ML estimates for possibly hypothetical materials (not simulated directly)

When Nb₂In₂Al (Cmmm, no. 65) is calculated with ML-r2SCAN meta-GGA, the opaque-surface solar absorptance α_sol is 44.9 %. When Mg6Ir2Pd (P-3m1) is calculated with ML-r2SCAN meta-GGA, the opaque-surface solar absorptance α_sol is 37.7 %. When Sc₃ZrIn₄ (Pmma, no. 51) is calculated with ML-r2SCAN meta-GGA, the opaque-surface solar absorptance α_sol is 46.4 %. We ran ML-r2SCAN meta-GGA on LaPtGa2Al (Imm2) and found that its opaque-surface solar absorptance α_sol is 40.1 %. We ran ML-r2SCAN meta-GGA on Ru₃BAs (Cmcm, no. 63) and found that its opaque-surface solar absorptance α_sol is 43.9 %. We ran ML-r2SCAN meta-GGA on LaAu₈Bi₃ (R3m, no. 160) and found that its opaque-surface solar absorptance α_sol is 38.4 %. When Nd₆Si₂AsTe₃ (C2/m, no. 12) is calculated with ML-r²SCAN+rVV10, the opaque-surface solar absorptance α_sol is 63.8 %. We ran ML-r2SCAN meta-GGA on Zr₆Zn₅In (Immm, no. 71) and found that its opaque-surface solar absorptance α_sol is 44.6 %. When Zr₆TaSb₂ (P6̄2m, no. 189) is calculated with ML-r2SCAN meta-GGA, the opaque-surface solar absorptance α_sol is 42.1 %. We ran ML-r2SCAN meta-GGA on Y₃Ni₄Ca₂ (C2/m, no. 12) and found that its opaque-surface solar absorptance α_sol is 41.9 %. We ran ML-r2SCAN meta-GGA on La4PNC2 (P2/m) and found that its opaque-surface solar absorptance α_sol is 62.1 %. When Ba₄Au₃Ga (Pmm2, no. 25) is calculated with ML-r2SCAN meta-GGA, the opaque-surface solar absorptance α_sol is 46.3 %. We ran ML-r2SCAN meta-GGA on YCo2Al2 (I4/mmm) and found that its opaque-surface solar absorptance α_sol is 40.7 %. When Ce₃TiBi₅ (P6₃/mcm, no. 193) is calculated with ML-r²SCAN+rVV10, the opaque-surface solar absorptance α_sol is 46.9 %. We ran ML-r²SCAN+rVV10 on Mg2In5Bi4 (P2/m) and found that its opaque-surface solar absorptance α_sol is 24.3 %. When Ir₅SnO (P4/mmm, no. 123) is calculated with ML-r2SCAN meta-GGA, the opaque-surface solar absorptance α_sol is 35.8 %. We ran ML-r2SCAN meta-GGA on HoPtGe (Pnma, no. 62) and found that its opaque-surface solar absorptance α_sol is 49.9 %. When Sc₅PdCu₄ (P4/mmm, no. 123) is calculated with ML-r2SCAN meta-GGA, the opaque-surface solar absorptance α_sol is 39.4 %. We ran ML-r2SCAN meta-GGA on Sr4Pt2Zn3 (C2/m) and found that its opaque-surface solar absorptance α_sol is 39.3 %. When Ba3Sr3GaAg5 (Pbcm) is calculated with ML-r2SCAN meta-GGA, the opaque-surface solar absorptance α_sol is 41.0 %. When Sc₃Ag₂Zn₂ (C2/m, no. 12) is calculated with ML-r2SCAN meta-GGA, the opaque-surface solar absorptance α_sol is 43.0 %. We ran ML-r2SCAN meta-GGA on Lu₃Bi₂Te (P3̄m1, no. 164) and found that its opaque-surface solar absorptance α_sol is 58.8 %. We ran ML-r2SCAN meta-GGA on ScIn5 (Cmmm) and found that its opaque-surface solar absorptance α_sol is 22.6 %. When AuY₆Se₅ (C2/m, no. 12) is calculated with ML-r2SCAN meta-GGA, the opaque-surface solar absorptance α_sol is 49.4 %.